Neural-network predictions for possibly hypothetical materials (not calculations):

2L-Ca2CoO2Br2 was studied in ML-r²SCAN+rVV10 (remark: this method failed a lab check), where its separation work equals 0.297 J/m². bilayer TaCoTe4 was studied in ML-r²SCAN+rVV10 (remark: this method failed a lab check), where its separation work equals 0.357 J/m².